Calculated results with some random noise added

Compound  Space group  System  Method  Remark  Result
alpha-quartz SiO2  P3221  O_i interstitial  approximate HSE06  -  +1/0 charge-state transition energy above the VBM 0.76 eV
sphalerite ZnSe  -  Al on the Zn sublattice paired with the V_Se defect at nearest-neighbour distance  approximate HSE06  -  +3/+1 level relative to the VBM 0.23 eV
zircon, ZrSiO4  -  complex of the P_Si substitutional defect and a vacancy on the Zr sublattice at nearest-neighbour separation  approximate HSE06  P_Si–v_Zr can rearrange into a lower defect; v_Zr(-4) may not be converged  energy lowering upon pairing, P_Si(+1) + v_Zr(-4) → P_Si–v_Zr(-3) 1.42 eV
m-ZrO2  -  complex of Ga in place of one Zr atom and a vacancy on the O site  approximate HSE06  -  distance of the +1/-1 level below the conduction band 1.21 eV
α-Al2O3  -  interstitial O paired with interstitial O  approximate HSE06  -  fixed-charge binding energy (q = -2) 1.08 eV
zinc-blende GaP  -  S_P substitution paired with a H_i interstitial  approximate HSE06  -  equilibrium binding energy at mid-gap 0.8 eV
4H-SiC  -  B substituting for Si paired with C at a Si site  approximate HSE06  -  thermodynamic 0/-1 level above the valence band 0.98 eV
ferroelectric orthorhombic HfO2  -  La on Hf's site next to Ta on Hf's site  approximate HSE06  some electrons of La_Hf–Ta_Hf(-5) may be the host's own; La_Hf–Ta_Hf(-5) may not be converged; some electrons of Ta_Hf(-4) may be the host's own  binding energy associated with La_Hf(-1) + Ta_Hf(-4) → La_Hf–Ta_Hf(-5) -0.2 eV